# Output of a DFT surrogate for known or invented materials (not first-principles results)

We ran ML-DFT-r2SCAN on Cu9Ir2Ge (P4/mmm) and found that its Debye-averaged speed of sound is 2.5 km s⁻¹. We ran ML-DFT-r2SCAN on Sr2Ni2Zn (Immm) and found that its Debye-averaged speed of sound is 2.3 km s⁻¹. When W2IrB6 (Cmcm) is calculated with ML-DFT-r2SCAN, the Debye-averaged speed of sound is 4.6 km s⁻¹. When GaV5Se8 (F-43m) is calculated with ML-DFT-r2SCAN, the Debye-averaged speed of sound is 2.9 km s⁻¹. We ran ML-DFT-r2SCAN on Ti6P2C (C2/m) and found that its Debye-averaged speed of sound is 5.2 km s⁻¹. When LiZrMnSe4 (Imma) is calculated with ML-DFT-r2SCAN, the Debye-averaged speed of sound is 2.0 km s⁻¹. We ran ML-DFT-r2SCAN on Y3In3Si3Ir2Pt10 (R-3m) and found that its Debye-averaged speed of sound is 2.6 km s⁻¹. We ran ML-DFT-r2SCAN on BaPt2Sn2 (P2_1/c) and found that its Debye-averaged speed of sound is 1.8 km s⁻¹. We ran ML-DFT-r2SCAN on LaMgRhGa (Imm2) and found that its Debye-averaged speed of sound is 2.3 km s⁻¹. When Pt2C5NH4SCl (Pc) is calculated with ML-DFT-r2SCAN, the Debye-averaged speed of sound is 1.8 km s⁻¹. We ran ML-DFT-r2SCAN on YMgZn (Cm) and found that its Debye-averaged speed of sound is 2.9 km s⁻¹. We ran ML-r2SCAN+rVV10 on Ra5Sr5Bi8 (Pnma) and found that its Debye-averaged speed of sound is 1.8 km s⁻¹. We ran ML-DFT-r2SCAN on CrFe2Co4Ni14Pd3 (Pmmm) and found that its Debye-averaged speed of sound is 3.5 km s⁻¹. When HfInRh3S8 (P3m1) is calculated with ML-DFT-r2SCAN, the Debye-averaged speed of sound is 2.6 km s⁻¹. We ran ML-DFT-r2SCAN on La6AlTlPd3Pb (Fmmm) and found that its Debye-averaged speed of sound is 1.6 km s⁻¹. When La3Au2Ta4 (C2/m) is calculated with ML-DFT-r2SCAN, the Debye-averaged speed of sound is 1.8 km s⁻¹. When Br3MoTe4Se4 (P-6m2) is calculated with ML-r2SCAN+rVV10, the Debye-averaged speed of sound is 1.6 km s⁻¹. We ran ML-r2SCAN+rVV10 on BaLa2S4 (Pnma) and found that its Debye-averaged speed of sound is 2.8 km s⁻¹. When Ba2MgBiAs (Cmc2_1) is calculated with ML-r2SCAN+rVV10, the Debye-averaged speed of sound is 2.1 km s⁻¹. We ran ML-r2SCAN+U on TaCrO4 (C2/m) and found that its Debye-averaged speed of sound is 3.9 km s⁻¹. When LaCuSi2 (P-3m1) is calculated with ML-DFT-r2SCAN, the Debye-averaged speed of sound is 3.7 km s⁻¹. When Al2Fe2Ir3 (P2_1/m) is calculated with ML-DFT-r2SCAN, the Debye-averaged speed of sound is 3.1 km s⁻¹. When CoSc2Te4 (C2/m) is calculated with ML-DFT-r2SCAN, the Debye-averaged speed of sound is 2.5 km s⁻¹. We ran ML-r2SCAN+rVV10 on Ba2OAuSb2 (P-6m2) and found that its Debye-averaged speed of sound is 2.1 km s⁻¹. We ran ML-DFT-r2SCAN on Nb2InPb3Se6O6 (C2/m) and found that its Debye-averaged speed of sound is 2.0 km s⁻¹. When Y2Au2In (P4/mbm) is calculated with ML-DFT-r2SCAN, the Debye-averaged speed of sound is 2.1 km s⁻¹. When Ti4Ir2In5 (P2/m) is calculated with ML-DFT-r2SCAN, the Debye-averaged speed of sound is 2.9 km s⁻¹. When PaTaO4 (I-42m) is calculated with ML-r2SCAN+U, the Debye-averaged speed of sound is 3.1 km s⁻¹. We ran ML-r2SCAN+U on TaNiO4 (P2_1/c) and found that its Debye-averaged speed of sound is 3.9 km s⁻¹. When MnFeO(BiO3) (Pnma) is calculated with ML-r2SCAN+U, the Debye-averaged speed of sound is 2.8 km s⁻¹. When Ta3CuN (Cmcm) is calculated with ML-DFT-r2SCAN, the Debye-averaged speed of sound is 3.0 km s⁻¹. When SrHoAg4Ge4Pt4 (I4/mmm) is calculated with ML-DFT-r2SCAN, the Debye-averaged speed of sound is 1.9 km s⁻¹.